Estimated by a model fitted to DFT

Task: estimate the ML-HSE result for a defect pair of a silver-for-hafnium substitution and a lithium-for-hafnium substitution in monoclinic HfO$_{2}$.
Answer: binding energy E$_{b}$ (neutral defects, positive = bound) 1.16 eV